Estimates, from a fitted model

# ML-estimated band gap [electron volts]; ML-estimated maximum zone-centre phonon frequency [cm⁻¹]; ML-estimated Debye temperature Θ_D [K]; ML-estimated volume per atom [Å³]; ML-estimated high-frequency permittivity
BiV₂InO₈, 2.36, 900, 340, 13.2, 5.1
Cu₀.₅Zr₀.₀₆Ge₀.₉₄Pb₁.₇₅S₄, 1.55, 430, 205, 23, 8.3
VCr₂S₄, 0.88, 390, 385, 16.2, 10.9
KEuGeS₂.₈Se₁.₂, 1.63, 400, 197, 26, 5.5
BiMn₀.₉Sr₀.₁O₃, 0.99, 610, 347, 12.5, 7.6
OsH₈Cl₆N₂, 2.08, 2300, 226, 14.1, 3.26
Cs₀.₀₀₇₂Cu₁.₉₂N₀.₁₇₂₈O₀.₉, 2.31, 780, 217, 13.2, 6.3
Tl4HgTe7, 0.60, 170, 119, 33, 15.5
Ba8Ti2WO15, 3.48, 800, 308, 16.9, 3.95
OsBi0.15Sb0.85S, 0.83, 420, 354, 18.4, 15.9
Cd₃S₂Cl₂ [I2₁3, cubic], 2.97, 320, 193, 24, 4.36
VTa₂Cu₃Se₁₁, 0.80, 320, 194, 23, 10.3
TaSnF₇, 4.90, 690, 233, 14.0, 2.78
Ba₃Gd₂P₄Se₁₆, 2.28, 440, 183, 28, 6.0
Ti₂Na₂Se₂O₁₁, 3.22, 970, 440, 13.0, 3.51
LaAlTe3, 1.14, 310, 189, 32, 8.7
Co2.91Ni0.09O4, 1.48, 660, 518, 9.4, 6.8
Li₃La₂RbTe₅, 1.91, 290, 184, 32, 6.1
AgAsPt2O4, 1.52, 750, 237, 13.5, 7.0
KDy₂CuSe₄, 1.66, 200, 225, 25, 6.2
Ba3Sc2Cu2Se2O5 [I4/mmm], 2.73, 570, 314, 17.3, 5.4
FeTl₂GeSe₄ [I4̄2m, tetragonal], 1.18, 280, 156, 26, 9.2
SbS₂F, 2.08, 450, 202, 22, 6.2
TiSO [P3̄m1, trigonal], 1.18, 590, 417, 15.1, 10.0
Be₂Si₀.₁Ge₀.₉O₄, 6.64, 1000, 756, 9.4, 2.86
Cd₃Te₂Mo₀.₈Sn₀.₂S₁₀, 2.06, 450, 193, 25, 6.3
Zn0.85Mn0.15Ga2Se4, 2.41, 270, 253, 24, 6.6
MnNd₂SrS₅, 1.83, 360, 272, 23, 6.8
CuCr₂O₃.₆S₀.₄, 1.68, 720, 487, 10.6, 6.1
K4SrAs2, 1.05, 180, 197, 37, 5.9
SrCdGeSe4, 2.45, 290, 203, 28, 6.0
Zn₀.₂₅Fe₀.₇₅S [P6₃mc, hexagonal], 1.28, 380, 302, 18.7, 8.0